Crystal  Space group  Method  Remark  Hydrostatic pressure coefficient of the energy gap [meV/GPa]
CsCeS₂  R3̄m  ML-r²SCAN+rVV10  -  -70
Sc₄N₂Se₃  C2/c  ML-r²SCAN+rVV10  -  -24
C₇H₁₃NO₄  Pc  ML-r²SCAN+rVV10  -  -24
Ga₃O₃(AsO₄)  R3m  ML-r2SCAN  -  54
AgBe2GaTe4  Pca21  ML-r²SCAN+rVV10  -  -33
Zn2TeSe  P-4m2  ML-r²SCAN+rVV10  -  51
Na₂₄LaTe₄As₇  P3̄m1  ML-r2SCAN  -  101
MgBeTe₂  Pmn2₁  ML-r²SCAN+rVV10  -  -57
Er2Zn(SO4)2(TeO3)2  P-1  ML-r2SCAN  4f levels left out  -9
AlP₃O₉  C2/c  ML-r²SCAN+U  -  54
CuC₄ONH₇Cl  C2/m  ML-r²SCAN+rVV10  -  -47
Sc₂Ag₂TeS₅  P3m1  ML-r²SCAN+rVV10  -  -29
CrSb₃O₉  P2₁/m  ML-r2SCAN  -  31
Ba₄ZnMo₂O₁₀  Cmc2₁  ML-r2SCAN  -  -16
BaAgLaSe2S  Cmcm  ML-r2SCAN  -  -35
C18H30Tl6N4O18S2  P-1  ML-r²SCAN+rVV10  -  -96
Ga₅As₃SeSO  Pmm2  ML-r2SCAN  -  56
LiIn(CN2)2  Pbcn  ML-r2SCAN  -  5
In₂₁Ni₂B₃O₃₈  P1̄  ML-r2SCAN  -  16
B10H18N2Se7Mn  P-1  ML-r²SCAN+rVV10  -  -77
RbBi₂H₇  P1̄  ML-r²SCAN+rVV10  -  -153
Ce2MnSbO6  P21/c  ML-r²SCAN+U  -  -18
Sr2Bi2S5  Pnma  ML-r²SCAN+rVV10  -  -33
BiCrRuO₆  P4₂nm  ML-r²SCAN+U  -  -2